These calculated values have been blurred a little, so none is exact.

Here the binding energy of the complex for neutral pair from neutral constituents (positive means attraction) for Va_Si-S_C in 4H-SiC (remark: S_C–v_Si can rearrange into a lower defect; v_Si can rearrange into a lower defect) is given by approximate HSE06 as 6.6 eV.
In approximate HSE06, the binding energy of the complex for neutral pair from neutral constituents (positive means attraction) associated with Na_Mg-F_O in rock-salt MgO is about 6.68 eV.
If you need the binding energy of the complex for neutral pair from neutral constituents (positive means attraction) for Re_Mo-O_S in 2H-MoS2 (P6_3/mmc) (remark: the donor level of Re_Mo is probably too deep), approximate HSE06 gives -0.5 eV.
Checked the approximate HSE06 binding energy of the complex for neutral pair from neutral constituents (positive means attraction) for S_O-Ca_Hf in baddeleyite-type HfO2 (remark: the host may rearrange around Ca_Hf(0)) and got 3.6 eV.
For C_i-Zn_Si in c-Si (remark: Zn_Si–C_i(0) can rearrange into a lower defect; Zn_Si–C_i(0) has rearranged away from the named sites; the host may rearrange around Zn_Si–C_i(0); Zn_Si–C_i can rearrange into a lower defect), approximate HSE06 gives the binding energy of the complex for neutral pair from neutral constituents (positive means attraction) as 1.9 eV.
The value we adopt for the approximate HSE06 binding energy of the complex for neutral pair from neutral constituents (positive means attraction) of Va_Al-C_As in zinc-blende AlAs (F-43m) (remark: C_As–v_Al(0) can rearrange into a lower defect; C_As–v_Al can rearrange into a lower defect; v_Al can rearrange into a lower defect) is 0.4 eV.
For reference, the approximate HSE06 binding energy of the complex for neutral pair from neutral constituents (positive means attraction) for Zr_Sc-Mg_Sc in cubic Sc2O3 (Ia-3) is about 4.7 eV.
The binding energy of the complex for neutral pair from neutral constituents (positive means attraction) that approximate HSE06 assigns to Mg_Al-Ge_Al in alpha-Al2O3 is 5.69 eV.
The entry for La_Al-Ca_Al in sapphire (Al2O3) records the approximate HSE06 binding energy of the complex for neutral pair from neutral constituents (positive means attraction) as about 0.76 eV.
Turning to Va_In-Cd_In in ZB InP (remark: Cd_In–v_In(0) can rearrange into a lower defect; the host may rearrange around Cd_In–v_In(0); Cd_In–v_In can rearrange into a lower defect; v_In(0) can rearrange into a lower defect; the host may rearrange around v_In(0); v_In can rearrange into a lower defect), the approximate HSE06 binding energy of the complex for neutral pair from neutral constituents (positive means attraction) amounts to 2.0 eV.
We report the approximate HSE06 binding energy of the complex for neutral pair from neutral constituents (positive means attraction) for N_O-Al_Sc in C-type Sc2O3 as 0.7 eV.
In this work, the binding energy of the complex for neutral pair from neutral constituents (positive means attraction) for H_i-O_As in ZB GaAs at the approximate HSE06 level is 2.82 eV.
The approximate HSE06 functional places the binding energy of the complex for neutral pair from neutral constituents (positive means attraction) for Y on Zr's site next to a vacancy of O in HfZrO4 (Pc, an ordered alloy) at 3.6 eV.
Our approximate HSE06 estimate of the binding energy of the complex for neutral pair from neutral constituents (positive means attraction) for O_N-F_N in wurtzite GaN (P6_3mc) is about 0.4 eV.
Density functional theory with approximate HSE06 puts the binding energy of the complex for neutral pair from neutral constituents (positive means attraction) for Li_Zn-Ag_Zn in B4 ZnO (remark: a level of Li_Zn(0) may be missing; Li_Zn probably holds its hole too weakly here) at 0.52 eV.
